Machine-learning estimates, not calculations

Cmcm ZrSi (001)/Cmc21 MoP2 (010) | ML-predicted r²SCAN+rVV10 | work of separation 2.17 J/m²
R-3c LaCuO3(01-12) on Pnma Cr3C(011) | ML-predicted r²SCAN+rVV10 | work of separation 6.1 J/m²
Ir(111) on PtSi(011) (MnP structure) | ML-predicted r²SCAN+rVV10 (remark: this method has passed no lab check, and failed one on pairs that react) | work of separation 3.58 J/m²
Fm-3m Pb(100) on Pnma GeS(001) | ML-predicted r²SCAN+rVV10 (remark: this method failed a lab check: work of separation) | work of separation 0.44 J/m²
P6/mmm FeSn (10-10)/R-3m MgB9N (10-11) | ML-predicted r²SCAN+rVV10 (remark: this method failed a lab check: work of separation) | work of separation 2.21 J/m²
Fm-3m Ag (100)/I23 Bi12GeO20 (110) | ML-predicted r²SCAN+rVV10 (remark: this method failed a lab check: work of separation) | work of separation 0.68 J/m²
P-62m TaN (10-10)/Pm-3n Nb3Sn (110) | ML-predicted r²SCAN+rVV10 | work of separation 4.78 J/m²
I-42d AgGaS2 (101)/I-42d ZnCN2 (110) | ML-predicted r²SCAN+rVV10 | work of separation 1.07 J/m²